Rough figures, taken from calculations and perturbed at random

monoclinic hafnium(IV) oxide, complex formed by a Mg-for-Hf substitution and a Ta-for-Hf substitution; approximate hybrid DFT (HSE06); transition level above valence band (-1/-2) 5.25 eV
alpha-Al2O3 [R-3c], Ga on Al's site next to Hf on Al's site; approximate hybrid DFT (HSE06) (remark: some electrons of Ga_Al–Hf_Al(-3) may be the host's own); transition level above valence band (-1/-3) 8.33 eV
zirconium(IV) silicate [I4$_1$/amd, No. 141], complex formed by a vacancy on the O sublattice and a vacancy on the Zr sublattice; approximate hybrid DFT (HSE06); transition level above valence band (0/-2) 2.07 eV
wurtzite GaN [P63mc], Cd on Ga's site next to Fe on Ga's site; approximate hybrid DFT (HSE06); transition level above valence band (0/-1) 1.35 eV